Task: estimate the ML-r2SCAN result for a Pb3Y gate on a-HfO2 (remark: a learned potential made the glass; this method failed a lab check).
Answer: effective work function 3.55 eV

Q: What does ML-r²SCAN+rVV10 with HSE06 band edges give for a C atom occupying a Sb lattice site in InAl3Sb4 (P-43m, No. 215) (remark: further charges may be stable)?
A: The (0/−) defect level above the top of the valence band is 0.05 eV.

Q: What does ML-r2SCAN give for AgSc5S8 (C2/m, No. 12)?
A: The bulk modulus K is 65 GPa.

Task: estimate the ML-r2SCAN result for BaSc2Te4 (Pnma, No. 62).
Answer: static k value 18.8

Task: estimate the ML-r²SCAN+D3 result for a-AsSbTe (atomic ratio As:Sb:Te = 34:29:37) (remark: a learned potential made the glass).
Answer: energy of formation 0.06 eV/atom

Q: What does ML-r2SCAN give for TaMgPt4 (Cmmm, No. 65)?
A: The shear modulus of elasticity is 92 GPa.

Task: estimate the ML-r2SCAN result for YMoV10 (I4/m, No. 87).
Answer: plasma energy 2.76 eV

Task: estimate the ML-r2SCAN result for Ta2Pd3Pt6Pb4O24(100) (Pbam, No. 55) (from the bulk band edges).
Answer: valence band maximum below the vacuum level 4.88 eV

Q: What does ML-r2SCAN give for the (041) surface of ScFe2 (Cmcm)?
A: The electron work function is 3.32 eV.

Task: estimate the ML-r²SCAN+rVV10 result for a-Zr16.2Y12.8Nb5.5O65.5 (remark: a learned potential made the glass).
Answer: density ρ 5.34 g/cm^3

Task: estimate the ML-r²SCAN+rVV10 result for TiN(001) on K-ended KMgF3(001) (cubic perovskite structure) (remark: this method failed a lab check).
Answer: work of separation W_sep 0.31 J/m²

Q: What does ML-HSE06+SOC give for InxAl1−xSb (x = 0.1875)/AlAs1−xSbx (x = 0.6875) on In0.125Al0.875Sb(001) (remark: this method failed a lab check)?
A: The conduction band step from In0.1875Al0.8125Sb to AlAs0.3125Sb0.6875 is -0.38 eV.